compound & space group & system & theory & remark & result \\
\hline
bilayer of Cd(OLi)2 & - & - & ML-r2SCAN+rVV10 & this method failed a lab check & work of separation 0.383 J/m² \\
MgCd3Te4 & Amm2 & Al dopant on a Mg site, growth conditions giving the lowest defect formation energy & ML-r2SCAN+rVV10 with HSE06 band edges & further charges may be stable & formation energy with Fermi level in mid gap -0.09 eV \\
Sr3Tm2Sb36Ir2Pt12 & C2/m & - & ML-r2SCAN & - & phonon-limited resistivity at 300 K 70 μΩ cm \\
amorphous Co65Ni23B12 & - & - & ML-r2SCAN & a learned potential made the glass & density 8.60 g/cm³ \\
Er2CaSe4 & Fd-3m & Ca self-interstitial & ML-HSE06 & further charges may be stable; 4f levels left out & transition level above valence band (+1/0) 2.67 eV \\
Cs2MnBr4Cl2 & I4/mmm & - & ML-r2SCAN+U & - & electron effective mass 1.40 electron masses \\
Ta9Sb3C2S & Cmcm & (010) slab & ML-r2SCAN & - & work function 4.12 eV \\
P6_3mc ZnO(0001)A/C2/m Nb2Se(001) interface & - & - & ML-r2SCAN+rVV10 & this method failed a lab check & work of separation 1.74 J/m² \\
Rh5Sc & Cmmm & (131) surface & ML-RPBE & - & adsorption energy of H by RPBE -0.64 eV \\
Cs4MnNiSn6O16 & P6_3 & - & ML-r2SCAN+U & - & electron effective mass 0.38 electron masses \\
InGaP2(110) with a CrP2 overlayer & - & - & ML-r2SCAN with HSE06 band edges & this method failed a lab check & electron barrier 0.81 eV \\
Nb2InB3 & Cmmm & (111) slab & ML-r2SCAN & - & surface energy 1.72 J/m² \\
MgSb2Te4 & R-3m & Sb–Mg exchange defect, charge: 0 & ML-r2SCAN+rVV10 & - & energy to exchange two nearby atoms 0.35 eV \\
Y2AlCr2H15 & R-3c & (10-11) slab & an ML model of the study of adsorption in HSE06 (starting from r2SCAN's structures) & - & adsorption energy of H by HSE06 -0.01 eV \\
La2GeS5 & P21/c & S vacancy & ML-HSE06 & further charges may be stable & transition level above valence band (0/-1) 2.59 eV \\
MnPaF6 & R-3 & - & ML-r2SCAN+U & - & formation energy -3.59 eV per atom \\